Machine-learning estimates, not calculations

| Crystal | Space group | System | Method | Remark | Result |
|---|---|---|---|---|---|
| 4H-silicon carbide | - | O_C–Cl_i center | ML-estimated HSE06 | shallow levels aren't counted | transition level above valence band (+1/-1) 2.94 eV |
| alpha-alumina | - | H_i–Ni_i center | ML-predicted HSE06 | - | binding energy (positive if they attract) (between neutral defects) 1.02 eV |
| hexagonal lanthanum oxide | - | Mn_i–O_i center | estimated HSE06 | - | binding energy (positive if they attract) (Mn_i(+3) + O_i(0) → Mn_i–O_i(+3)) 0.4 eV |
| monoclinic hafnium oxide | - | Sc_Hf–Ta_Hf center | surrogate HSE06 | - | binding energy (positive if they attract) (Fermi level at mid-gap) 0.29 eV |
| disilicon dinitride oxide (Si2N2O) | No. 36 | interstitial iodine diffusion, orthorhombic, 1- charge state | ML-predicted HSE06 | - | migration barrier 0.78 eV |
| low quartz (silica) | - | Cr_i–Li_i center | ML-HSE06 | - | binding energy (positive if they attract) (Cr_i(+1) + Li_i(+1) → Cr_i–Li_i(+2)) -0.99 eV |
| monoclinic ZrO2 | P21/c | Fe on Zr's site next to P on O's site | surrogate HSE06 | shallow levels aren't counted | transition level above valence band (+6/+4) 1.43 eV |
| wurtzite beryllium oxide | No. 186 | F_O–K_Be center | ML-predicted HSE06 | - | binding energy (positive if they attract) (Fermi level at the conduction band's bottom) 0.38 eV |